Estimated by a model fitted to DFT

estimated r2SCAN+rVV10 run on film of Au (100) on CaH2 (001) (remark: this method failed a lab check: work of separation) finished: work of separation = 1.24 J/m²
estimated r2SCAN+rVV10 run on film of V3Ge (111) on K3As (10-10) (remark: this method failed a lab check: work of separation) finished: work of separation = 1.03 J/m²